Approximate values from a learned model for known or invented materials.

NiCo2W2TaB3 (P21/c, No. 14) / ML-DFT (r2SCAN) / K0: 330 GPa
thallic sulfide (Cc, No. 9) / ML-DFT (r2SCAN) / K0: 18.2 GPa
Ca4OCl6 (P63mc, No. 186) / ML-DFT (r2SCAN) / K0: 44.2 GPa
Mn3Dy2Si5 (P4/mnc, No. 128) / ML-DFT (r2SCAN) / K0: 110 GPa
Ni3AuS4 (R-3m) / ML-DFT (r2SCAN) / K0: 97 GPa
Sn5Cu3Na2 (Cmc21, No. 36) / ML-DFT (r2SCAN) / K0: 54 GPa
Mo4Zn3MnO16 (C2/c, No. 15) / ML-r2SCAN+U / K0: 92 GPa
ReHgBr6 (R-3, No. 148) / ML-r2SCAN+rVV10 / K0: 19.3 GPa